Properties predicted by machine learning for real and hypothetical materials (not calculations).

Within ML-r2SCAN, NaPd$_3$Pb$_5$ [P6/mmm, No. 191] is found to have a bulk elastic modulus of 51.7 GPa.
The (10-12) surface of FeNiCaF6 [P-31c] (from the bulk band edges) was studied in ML-r2SCAN+U, where its ionization potential equals 5.87 eV.
SnPd$_9$O$_2$ [Pm$\bar{3}$m, No. 221] was studied in ML-r2SCAN, where its ħω_p equals 2.54 eV.
Zr$_2$PdN [Cmcm, No. 63] was studied in ML-r2SCAN, where its bulk elastic modulus equals 181 GPa.
glassy silicon lanthanum oxynitride (La/(Si+La) = 0.4, N/(N+O) = 0.26) was studied in an ML model of a learned potential, where its density equals 4.40 g/cm3.
The (12-2) surface of Tm3Y13O24 [P1] (from the bulk band edges) was studied in ML-r2SCAN (remark: 4f levels left out), where its ionization potential equals 5.83 eV.
Within ML-r2SCAN+rVV10, HgSnAs$_2$ [I$\bar{4}$2d, No. 122] is found to have a bulk elastic modulus of 57 GPa.
Within ML-r2SCAN, Sc6AlC4 [Cmcm] is found to have a bulk elastic modulus of 114 GPa.
Ba$_2$PrSbO$_6$ [R$\bar{3}$, No. 148] was studied in ML-r2SCAN, where its m$_h$ equals 3.13 m_e.
ZnIn$_2$Ge [P4/mmm, No. 123] was studied in ML-r2SCAN, where its estimated band gap equals 0.00 eV.
Within ML-r2SCAN, BaSrSiO$_3$(CN$_2$) [R3c, No. 161] is found to have a shear modulus of 23.6 GPa.
Within ML-r2SCAN, silicon sesquioxide [R$\bar{3}$c, No. 167] is found to have an E$_{form}$ of -2.63 eV atom⁻¹.